ML-r2SCAN+rVV10 gives a-Ge₄₉Si₁₆Se₃₅ (remark: a learned potential made the glass) a modulus of elasticity of 49.6 GPa.
ML-r2SCAN+rVV10 gives a-Sb₄₀S₉Se₃₉Ta₁₂ (remark: a learned potential made the glass) a modulus of elasticity of 26.2 GPa.
ML-DFT-r2SCAN predicts that Co₄₇Fe₁₅B₁₅Zr₂₃ amorphous alloy (remark: a learned potential made the glass; the modulus is about 15% above a fully relaxed glass's) has a modulus of elasticity of 140 GPa.
ML-r2SCAN+rVV10 predicts that amorphous 29.5HfO₂–28.4SrO–28.4ZrO₂–13.6Nb₂O₅ (mol%) (remark: a learned potential made the glass) has a modulus of elasticity of 95 GPa.
ML-r2SCAN+rVV10 gives amorphous Si44As37Bi19 oxide (remark: a learned potential made the glass) a modulus of elasticity of 51.2 GPa.
ML-r2SCAN+rVV10 predicts that amorphous 67.5HfO₂–22.9B₂O₃–4.5Al₂O₃–5.1SiO₂ (mol%) (remark: a learned potential made the glass) has a modulus of elasticity of 111 GPa.
ML-r2SCAN+rVV10 predicts that a-Si₇₅H₂₅ (ρ = 2.074 g/cm³) (remark: a learned potential made the glass) has a modulus of elasticity of 82 GPa.
ML-DFT-r2SCAN gives Co₆₀B₃₃Ta₇ amorphous alloy (remark: a learned potential made the glass; the modulus is about 15% above a fully relaxed glass's) a modulus of elasticity of 220 GPa.
ML-r2SCAN+rVV10 predicts that amorphous Al57Hf42Zr1 oxide (remark: a learned potential made the glass) has a modulus of elasticity of 156 GPa.
ML-DFT-r2SCAN predicts that a-Zr₄₄Ti₃₀N₁₆Mg₁₀ (remark: a learned potential made the glass; the modulus is about 15% above a fully relaxed glass's) has a modulus of elasticity of 99 GPa.
ML-r2SCAN+rVV10 gives a-Al₀.₉₁Bi₀.₀₉O₁.₃₆₉N₀.₀₈₇ (remark: a learned potential made the glass) a modulus of elasticity of 150 GPa.
ML-DFT-r2SCAN gives W₅₂Ti₁₉Al₂₉ amorphous alloy (remark: a learned potential made the glass; the modulus is about 15% above a fully relaxed glass's) a modulus of elasticity of 173 GPa.
ML-r2SCAN+rVV10 gives amorphous 46.9ZnO–23.5In₂O₃–29.6SnO₂ (mol%) (remark: a learned potential made the glass) a modulus of elasticity of 109 GPa.
ML-r2SCAN+rVV10 gives a-Sr₀.₉Bi₀.₁O₀.₈₇₂N₀.₁₁₉ (remark: a learned potential made the glass) a modulus of elasticity of 49.0 GPa.
ML-r2SCAN+rVV10 predicts that a-Si₇₁B₂₉ (ρ = 2.377 g/cm³) (remark: a learned potential made the glass) has a modulus of elasticity of 137 GPa.
ML-r2SCAN+rVV10 predicts that amorphous Te44Se56 (remark: a learned potential made the glass) has a modulus of elasticity of 16.0 GPa.
ML-r2SCAN+rVV10 predicts that a-As₃₂B₁₆Te₂₅Se₂₇ (remark: a learned potential made the glass) has a modulus of elasticity of 20.3 GPa.
ML-r2SCAN+rVV10 predicts that amorphous Ge73Zn20Ga7 oxide (remark: a learned potential made the glass) has a modulus of elasticity of 59 GPa.
ML-r2SCAN+rVV10 gives a-Si₀.₃₆Zr₀.₂₄Sr₀.₂Al₀.₂O₁.₁₉₅N₀.₃₃₇ (remark: a learned potential made the glass) a modulus of elasticity of 100 GPa.
ML-r2SCAN+rVV10 predicts that amorphous 40ZnO–32.2SiO₂–11.1Ga₂O₃–16.7GeO₂ (mol%) (remark: a learned potential made the glass) has a modulus of elasticity of 78 GPa.
ML-r2SCAN+rVV10 predicts that a-As₃₁Sb₁₈Se₅₁ (remark: a learned potential made the glass) has a modulus of elasticity of 17.6 GPa.
ML-r2SCAN+rVV10 gives amorphous 75SiO₂–22.5Ta₂O₅–2.5In₂O₃ (mol%) (remark: a learned potential made the glass) a modulus of elasticity of 69 GPa.
ML-DFT-r2SCAN predicts that W₄₈Cu₄₅Hf₇ amorphous alloy (remark: a learned potential made the glass; the modulus is about 15% above a fully relaxed glass's) has a modulus of elasticity of 149 GPa.
ML-r2SCAN+rVV10 gives a-Nb₉₂H₈ (ρ = 3.221 g/cm³) (remark: a learned potential made the glass) a modulus of elasticity of 233 GPa.